Estimated by a model fitted to DFT

β-Mo2N(001)/half-Heusler ZrCoBi(100) interface / surrogate r2SCAN+rVV10 (remark: this method failed a lab check: work of separation) / work of separation 3.05 J/m²
orthorhombic BaBr2(100)/rock-salt NaH(100) interface / surrogate r2SCAN+rVV10 / work of separation 0.2 J/m²
tetragonal TaO2(110)/monoclinic TaSb2(20-1) interface / surrogate r2SCAN+rVV10 / work of separation 0.97 J/m²
orthorhombic Al4CO4(010)/rutile CoF2(101) interface / surrogate r2SCAN+rVV10 / work of separation 1.98 J/m²
Cu(111) on TiC(110) (rock salt structure) / surrogate r2SCAN+rVV10 (remark: this method has passed no lab check, and failed one on pairs that react) / work of separation 3.57 J/m²
P-3m1 Ti2O(10-10) on P-3m1 HfSe2(0001) / surrogate r2SCAN+rVV10 (remark: this method failed a lab check: work of separation) / work of separation 1.91 J/m²
orthorhombic YSi(010)/L21 Co2FeAl(110) interface / surrogate r2SCAN+rVV10 / work of separation 2.53 J/m²
Ir(111)–ZrO2(001) (tetragonal zirconia type) interface / surrogate r2SCAN+rVV10 (remark: this method failed a lab check: a work of adhesion's change between two substrates) / work of separation 1.44 J/m²
orthorhombic RuP2(101)/rhombohedral CuAlO2(01-12) interface / surrogate r2SCAN+rVV10 / work of separation 1.03 J/m²
CsCl-type SmRh(100)/monoclinic MgMoO4(110) interface / surrogate r2SCAN+rVV10 (remark: this method failed a lab check: work of separation) / work of separation 1.84 J/m²
monoclinic Nb6C5(021)/cubic LaRu2(111) interface / surrogate r2SCAN+rVV10 / work of separation 3.41 J/m²
tetragonal MnGa(001)/tetragonal InGaP2(100) [zincblende (110)] interface / surrogate r2SCAN+rVV10 (remark: this method failed a lab check: work of separation) / work of separation 2.38 J/m²
orthorhombic IrSi(010)/cubic Cu3Au(110) interface / surrogate r2SCAN+rVV10 / work of separation 3.02 J/m²
fcc Cu(111)/rhombohedral BiI3(0001) interface / surrogate r2SCAN+rVV10 (remark: this method failed a lab check: work of separation) / work of separation 0.57 J/m²
fcc Al(110)/orthorhombic LaInO3(110) interface / surrogate r2SCAN+rVV10 (remark: this method failed a lab check: work of separation) / work of separation 1.68 J/m²
hexagonal Cd(0001)/trigonal Li2ZrF6(20-21) interface / surrogate r2SCAN+rVV10 (remark: this method failed a lab check: work of separation) / work of separation 0.19 J/m²